These calculated values have been blurred a little, so none is exact

GaN, manganese–vacancy complex (Mn$_\text{Ga}$–v$_\text{Ga}$) by approximate HSE06 => pairing energy (> 0 is attractive) for Mn$_\text{Ga}$ (q = 0) + v$_\text{Ga}$ (q = -1) → (Mn$_\text{Ga}$-v$_\text{Ga}$) (q = -1) 0.51 eV
ordered Hf$_{0.5}$Zr$_{0.5}$O$_2$ (Pc), hydrogen–hydrogen complex (H$_\text{i}$–H$_\text{i}$), ordered alloy by approximate HSE06 => pairing energy (> 0 is attractive) for Fermi level at the host's own trapped hole's level 0.14 eV
monoclinic HfO$_2$, strontium–tungsten complex (Sr$_\text{Hf}$–W$_\text{Hf}$) by approximate HSE06 => pairing energy (> 0 is attractive) for Sr$_\text{Hf}$ (q = -2) + W$_\text{Hf}$ (q = +2) → (Sr$_\text{Hf}$-W$_\text{Hf}$) (q = 0) 1.06 eV
alpha-quartz SiO$_2$ (P3$_2$21), aluminum–hafnium complex (Al$_\text{Si}$–Hf$_\text{Si}$) by approximate HSE06 => pairing energy (> 0 is attractive) for Al$_\text{Si}$ (q = 0) + Hf$_\text{Si}$ (q = 0) → (Al$_\text{Si}$-Hf$_\text{Si}$) (q = 0) -0.4 eV
β-Si3N4 (P63/m), Al on Si's site next to Al on Si's site by approximate HSE06 => pairing energy (> 0 is attractive) for Al$_\text{Si}$ (q = 0) + Al$_\text{Si}$ (q = 0) → (Al$_\text{Si}$-Al$_\text{Si}$) (q = 0) 0.27 eV
InGaZnO$_4$ (P2/m), tin–hydrogen complex (Sn$_\text{Ga}$–H$_\text{i}$), ordered alloy by approximate HSE06 => pairing energy (> 0 is attractive) for E$_F$ at the VBM -0.38 eV
2H-WSe$_2$ (P6$_3$/mmc), chlorine–nitrogen complex (Cl$_\text{Se}$–N$_\text{Se}$) by approximate HSE06 => pairing energy (> 0 is attractive) for neutral defects 1.89 eV
β-Ga2O3 (C2/m), Li on Ga's site next to S on O's site by approximate HSE06 (remark: Li_Ga–S_O(+4) has rearranged away from the named sites; S_O(+4) may not be converged; the host may rearrange around S_O(+4)) => pairing energy (> 0 is attractive) for Li$_\text{Ga}$ (q = 0) + S$_\text{O}$ (q = +4) → (Li$_\text{Ga}$-S$_\text{O}$) (q = +4) 5.94 eV
θ-Al$_2$O$_3$ (C2/m), vacancy–vacancy complex (v$_\text{Al}$–v$_\text{O}$) by approximate HSE06 => pairing energy (> 0 is attractive) for v$_\text{Al}$ (q = 0) + v$_\text{O}$ (q = +2) → (v$_\text{Al}$-v$_\text{O}$) (q = +2) 1.51 eV
A-type La$_2$O$_3$, oxygen–oxygen complex (O$_\text{i}$–O$_\text{i}$) by approximate HSE06 => pairing energy (> 0 is attractive) for O$_\text{i}$ (q = -2) + O$_\text{i}$ (q = 0) → (O$_\text{i}$-O$_\text{i}$) (q = -2) 0.25 eV
ZnSe, indium–lithium complex (In$_\text{Zn}$–Li$_\text{Zn}$) by approximate HSE06 => pairing energy (> 0 is attractive) for neutral defects 3.65 eV
hexagonal BN, oxygen–vacancy complex (O$_\text{N}$–v$_\text{N}$) by approximate HSE06 (remark: O_N–v_N(+1) has rearranged away from the named sites; O_N–v_N can rearrange into a lower defect) => pairing energy (> 0 is attractive) for E$_F$ at midgap -0.2 eV
2H-MoS$_2$, tungsten–vacancy complex (W$_\text{Mo}$–v$_\text{Mo}$) by approximate HSE06 => pairing energy (> 0 is attractive) for W$_\text{Mo}$ (q = 0) + v$_\text{Mo}$ (q = -2) → (W$_\text{Mo}$-v$_\text{Mo}$) (q = -2) 0.15 eV
zinc-blende GaP (F-43m), Si on Ga's site next to Te on P's site by approximate HSE06 => pairing energy (> 0 is attractive) for Si$_\text{Ga}$ (q = +1) + Te$_\text{P}$ (q = +1) + 2 e⁻ → (Si$_\text{Ga}$-Te$_\text{P}$) (q = 0) 0.64 eV
α-CaF$_2$, lanthanum–lanthanum complex (La$_\text{Ca}$–La$_\text{Ca}$) by approximate HSE06 (remark: the host may rearrange around La_Ca–La_Ca(-2); the host may rearrange around La_Ca(-1)) => pairing energy (> 0 is attractive) for La$_\text{Ca}$ (q = -1) + La$_\text{Ca}$ (q = -1) → (La$_\text{Ca}$-La$_\text{Ca}$) (q = -2) 0.7 eV
m-ZrO$_2$, carbon–strontium complex (C$_\text{O}$–Sr$_\text{Zr}$) by approximate HSE06 (remark: the host may rearrange around Sr_Zr(0)) => pairing energy (> 0 is attractive) for neutral defects 4.98 eV
Si, carbon–sulfur complex (C$_\text{Si}$–S$_\text{Si}$) by approximate HSE06 => pairing energy (> 0 is attractive) for C$_\text{Si}$ (q = 0) + S$_\text{Si}$ (q = 0) → (C$_\text{Si}$-S$_\text{Si}$) (q = 0) 0.97 eV
HfSiO$_4$ (I4$_1$/amd), boron–nitrogen complex (B$_\text{Si}$–N$_\text{O}$) by approximate HSE06 (remark: B_Si–N_O(+4) has rearranged away from the named sites; N_O(+5) may not be converged; the host may rearrange around N_O(+5)) => pairing energy (> 0 is attractive) for E$_F$ at the VBM 3 eV
Ge, antimony–vacancy complex (Sb$_\text{Ge}$–v$_\text{Ge}$) by approximate HSE06 => pairing energy (> 0 is attractive) for neutral defects 1.56 eV
4H-SiC, vacancy–oxygen complex (v$_\text{Si}$–O$_\text{i}$) by approximate HSE06 (remark: v_Si–O_i can rearrange into a lower defect; v_Si can rearrange into a lower defect) => pairing energy (> 0 is attractive) for v$_\text{Si}$ (q = -1) + O$_\text{i}$ (q = 0) → (v$_\text{Si}$-O$_\text{i}$) (q = -1) 2.35 eV
C (Fd-3m), oxygen–tin complex (O$_\text{C}$–Sn$_\text{C}$) by approximate HSE06 => pairing energy (> 0 is attractive) for O$_\text{C}$ (q = +1) + Sn$_\text{C}$ (q = 0) → (O$_\text{C}$-Sn$_\text{C}$) (q = +1) 3.29 eV
CuAu-I ordered In$_{0.5}$Ga$_{0.5}$As (P-4m2), hydrogen–hydrogen complex (H$_\text{i}$–H$_\text{i}$), ordered alloy by approximate HSE06 => pairing energy (> 0 is attractive) for H$_\text{i}$ (q = +1) + H$_\text{i}$ (q = +1) + 2 e⁻ → (H$_\text{i}$-H$_\text{i}$) (q = 0) 1.83 eV
2H-WS2 (P63/mmc), N on S's site next to Ta on W's site by approximate HSE06 => pairing energy (> 0 is attractive) for N$_\text{S}$ (q = -1) + Ta$_\text{W}$ (q = -1) → (N$_\text{S}$-Ta$_\text{W}$) (q = -2) -0.13 eV
anatase (TiO$_2$), vacancy–hydrogen complex (v$_\text{O}$–H$_\text{i}$) by approximate HSE06 (remark: the atom fills the vacancy) => pairing energy (> 0 is attractive) for v$_\text{O}$ (q = +2) + H$_\text{i}$ (q = +1) + 2 e⁻ → (v$_\text{O}$-H$_\text{i}$) (q = +1) 0.25 eV